Crystal; Symmetry; System; Theory; Remark; Result
GaAs₁₋ₓPₓ (x = 0.3125)/AlₓGa₁₋ₓP (x = 0.25) heterojunction on GaAs(110); -; -; ML-HSE06 with spin–orbit coupling; this method failed a lab check; VBO (first layer relative to the second layer) 0.4 eV
scandium nitride (001) (rock salt type)–CuAu(101) interface; -; -; ML-r²SCAN+rVV10 with HSE06 band edges; -; n-type barrier height 0.0 eV
SiAlHfZrON glass (21.6 at.% Si, 10.4 at.% Al, 4 at.% Hf, 4 at.% Zr, 30 at.% O and 30 at.% N); -; -; ML-r²SCAN+rVV10; a learned potential made the glass; ρ 4.0 g/cc
rutile ruthenium dioxide (100) on a rhombohedral alumina(0001) substrate; -; -; ML-r²SCAN+rVV10 with HSE06 band edges; this method failed a lab check; n-type barrier height 5.6 eV
Sn3SiO8; P-43m; -; ML-r²SCAN; without LO-TO splitting; highest phonon wavenumber at q = 0 (without LO–TO splitting) 879 1/cm
YMgO(BO₃); Pnma; -; ML-r²SCAN; -; electron effective mass m* 0.6 m₀
ScMgAs; P21/m; -; ML-r²SCAN; -; estimated energy gap 0.0 eV
Hf₃Te₂S₄; P31m; -; ML-r²SCAN+rVV10; -; modulus of rigidity 22 GPa
tungsten disulfide monolayer channel with a Ta₀.₆In₀.₄O₂.₁ dielectric; -; -; ML-r²SCAN with hybrid band edges; "a learned potential made the glass; this method failed a lab check"; CBO (insulator minus the semiconductor) 0.5 eV
strontium lanthanum indium sulfide SrLaInS₄; P2₁; interchange of one Sr atom and one In atom, charge: 0; ML-r²SCAN+rVV10; -; total energy change on exchanging the positions of two nearby atoms 2.3 eV
amorphous Ba58Pb30Bi12 oxide; -; -; ML-r²SCAN+rVV10; a learned potential made the glass; ρ 6.6 g/cc
K3WS4; Pnma; (101) surface; ML-r²SCAN; -; surface energy σ 0.2 J/m^2
amorphous Te56Bi24La14W6 oxide; -; -; ML-r²SCAN+rVV10; a learned potential made the glass; formation energy E_f -1.6 eV atom⁻¹
yttrium tungsten oxide Y₆WO₁₂; R3̄; substitutional magnesium on the yttrium site (Mg_Y), in the growth that favours it most; ML-r²SCAN with HSE06 band edges; further charges may be stable; formation energy for E_F in the middle of the band gap 0.9 eV
CNb₃O₆; R3̄; -; ML-r²SCAN; -; B_0 155 GPa
Cs₂KAsO₄; P2₁/m; -; ML-r²SCAN; -; B_0 33 GPa
amorphous In42Si40Ga18 oxide; -; -; ML-r²SCAN; a learned potential made the glass; static dielectric constant ε_0 10
K2Na3CsCl6; C2/m; -; ML-r²SCAN+rVV10; -; formation enthalpy -2.2 eV atom⁻¹
ordered ZnSe₀.₅S₀.₅; P4̄m2; substitutional aluminum on the zinc site (Al_Zn); ML-r²SCAN with HSE06 band edges; further charges may be stable; transition level ε(+/0) measured from the VBM 2.7 eV
ordered Mg₀.₅Zn₀.₅Br₂(102̄) surface; P2₁/c; -; ML-r²SCAN; -; surface energy σ 0.1 J/m^2
vanadium manganese oxide V₂Mn₂O₇; I4̄; -; ML-r²SCAN+rVV10; -; formation enthalpy -2.4 eV atom⁻¹
InₓGa₁₋ₓAs (x = 0.5625)/Cd₀.₄₃₇₅Mg₀.₅₆₂₅S₀.₂₅Se₀.₇₅ heterojunction on InAs(110); -; -; ML-HSE06 with spin–orbit coupling; this method failed a lab check; VBO (first layer relative to the second layer) 1.4 eV
titanium ditelluride–antimony telluride monolayer interface; -; -; ML-r²SCAN+rVV10; -; work of adhesion W_adh for rigid separation 0.3 J/m^2
NbCr2 on Si(110), with segregated H; -; -; ML-r²SCAN with HSE06 band edges; this method failed a lab check; n-type barrier height 0.4 eV